{"formula": "GaAs–HgxZn1−xS (x = 0.4375) heterointerface, (001) orientation, at the in-plane lattice constant of In0.4375Ga0.5625As", "xc": "ML-HSE06 + spin-orbit coupling", "remark": "this method failed a lab check", "valence band step from Hg0.4375Zn0.5625S to GaAs [eV]": 0.9}
{"formula": "H16C14IN9O7", "sg": "P1, triclinic", "xc": "ML-r2SCAN+rVV10", "electron band mass [m₀]": 9}
{"formula": "ScBe2AgS4", "sg": "Cmmm, orthorhombic", "xc": "ML-r2SCAN+rVV10", "shear modulus G [GPa]": 35}
{"formula": "CoPt12Sn3", "sg": "P4/mmm", "xc": "ML-r²SCAN", "estimated energy gap [eV]": 0.0}
{"formula": "cubic In5AgS8", "case": "temperature: 300", "xc": "ML-r2SCAN+rVV10", "isotopically pure average lattice thermal conductivity at room temperature (r2SCAN, BTE) [W/(m·K)]": 2.2}
{"formula": "Au3PdMo7Ta", "sg": "C2/m, monoclinic", "case": "(0 0 1) surface plane", "xc": "ML-r²SCAN", "WF [eV]": 4.7}
{"formula": "hexagonal LaCu2 (10-11)/cubic TiN (100) interface, coincidence cell 2", "xc": "ML-r2SCAN+rVV10", "remark": "this method failed a lab check", "interface separation energy [J/m²]": 1.6}
{"formula": "ReOsAlSi2", "sg": "I4mm", "xc": "ML-r²SCAN", "shear modulus G [GPa]": 163}
{"formula": "Si1−xGex (x = 0.1875)–Ge1−xSnx (x = 0.03125) heterointerface, (110) orientation, at the in-plane lattice constant of GaAs", "xc": "ML-HSE06 + spin-orbit coupling", "remark": "this method failed a lab check", "valence band step from Ge0.96875Sn0.03125 to Si0.8125Ge0.1875 [eV]": -0.6}
{"formula": "half-Heusler YPtSb (100)/cubic BAs (110) interface", "xc": "ML-r2SCAN+rVV10", "remark": "this method failed a lab check", "interface separation energy [J/m²]": 1.5}
{"formula": "SnAg2Sc", "sg": "P21, monoclinic", "xc": "ML-r²SCAN", "shear modulus G [GPa]": 31}
{"formula": "Sr2CaO3", "sg": "Fddd", "case": "interstitial H", "xc": "an ML model of the study of a defect (r2SCAN, against HSE06's band edges)", "remark": "further charges may be stable", "defect formation energy for a midgap Fermi level, minimized over the allowed atomic chemical potentials [eV]": 1.1}